Estimates, from a fitted model

Columns: ML-estimated band gap E_g [eV]; ML-estimated thermal conductivity κ [W/(cm K)]
Cd0.84Zn0.16O (space group Fm-3m) = 2.56 0.042
Zn1.02Sn0.41Cu2.06Ge0.5358Si0.0342Se4 (space group I-4) = 1.22 0.024
Cu2NiGeS4 = 1.44 0.029
SnZr0.77Ti0.23Se3 = 0.85 0.008
InBi2ClSe4 = 1.12 0.0055
Sn0.9824Te0.96Se0.04 = 0.22 0.026
Eu2SiS0.8Se3.2 = 1.98 0.011
CuHfN2 = 1.54 0.10
In32Ir6Se5.25S15.75 = 1.22 0.014
LiAg3TiSe4 = 1.71 0.0063
Ba2.91Sr0.09Er2S7 = 2.54 0.011
RbSn0.71Ge0.29Cl3 (space group Pm-3m) = 2.66 0.0075
CuGa0.1Al0.9Br4 = 4.08 0.0072
GaAs0.99N0.01 = 1.31 0.22
RuSe0.38S1.52 = 1.27 0.13
Sm2Cu0.3Ni0.7O4 = 2.31 0.026
Zn6Br2O5 = 3.67 0.039
TbFe0.92Eu0.08O3 = 2.10 0.041
ONbN2 = 1.77 0.10
Co0.08Xe0.92 = 6.83 0.013
Rb1.92Cs0.08SnI6 (space group Fm-3m) = 1.33 0.0046
Mn0.1Ba0.9Ag2SnSe4 = 1.37 0.0047
BaSO2 = 3.45 0.021
MgFe2Te4 = 0.16 0.022
NaBeP = 2.08 0.15
EuAg2GeSe4 = 1.76 0.0056
Na2Cd(SO3)2 = 4.96 0.015
Ga1.6Cu0.45S2.55 = 2.50 0.033
Si1.6Cu0.4Se2.65 = 1.83 0.016
Ru6C19WO19 = 2.44 0.053
Sr2Mg4As7P3 = 1.28 0.016
BeKAs = 1.64 0.11